{"compound": "ZrIr₃ on top of GaN(101̄0)", "method": "ML-DFT (r2SCAN)", "areal energy density of the interface [J m-2]": 1.60}
{"compound": "La₂Ni₃ on top of InGaAs₂(001)", "method": "ML-DFT (r2SCAN)", "areal energy density of the interface [J m-2]": -2.02}
{"compound": "Zr₆FeAl₂ on top of AlGaN₂(0001̄)", "method": "ML-DFT (r2SCAN)", "areal energy density of the interface [J m-2]": -0.45}
{"compound": "Sc₅Si₃ on top of Si(110), with interfacial B", "method": "ML-DFT (r2SCAN)", "areal energy density of the interface [J m-2]": 0.59}
{"compound": "Gd₃Si₅ on top of ZnO(0001̄)", "method": "ML-DFT (r2SCAN)", "areal energy density of the interface [J m-2]": -3.69}
{"compound": "Pd₃Sn on top of AlSb(001)", "method": "ML-DFT (r2SCAN)", "areal energy density of the interface [J m-2]": 0.01}
{"compound": "ZrMo₂ on top of GaN(101̄0)", "method": "ML-DFT (r2SCAN)", "areal energy density of the interface [J m-2]": 0.47}
{"compound": "ZrGe on InAlAs2(001)", "method": "ML-DFT (r2SCAN)", "areal energy density of the interface [J m-2]": 0.48}
{"compound": "VB on top of Cd₂SeTe(110)", "method": "ML-DFT (r2SCAN)", "areal energy density of the interface [J m-2]": 2.17}
{"compound": "CuS₂ on top of SiGe(110)", "method": "ML-DFT (r2SCAN)", "areal energy density of the interface [J m-2]": -0.18}
{"compound": "VSb₂ on top of β-Ga₂O₃(2̄01)", "method": "ML-DFT (r2SCAN)", "areal energy density of the interface [J m-2]": 0.67}
{"compound": "BaSi₆ on top of ZnTe(001)", "method": "ML-DFT (r2SCAN)", "areal energy density of the interface [J m-2]": -0.85}